Machine-learning estimates for real and hypothetical materials (not calculations).

Task: estimate the ML-r²SCAN result for Er₉Ga₃N₂ in P3̄m1, #164.
Answer: interconnect figure of merit ρλ 24.4 ×10⁻¹⁶ Ω m²

Task: estimate the ML-r²SCAN result for Li₆Tb₂TlPAu₄ in P4mm, #99.
Answer: interconnect figure of merit ρλ 21.3 ×10⁻¹⁶ Ω m²

Q: What does ML-r²SCAN give for Ta₃RuPt₂ in Pmma, #51?
A: The interconnect figure of merit ρλ is 11.6 ×10⁻¹⁶ Ω m².

Q: What does ML-r²SCAN give for Zr₆Ti₁₀Nb₂FeSn₅ in P4/mmm, #123?
A: The interconnect figure of merit ρλ is 22.8 ×10⁻¹⁶ Ω m².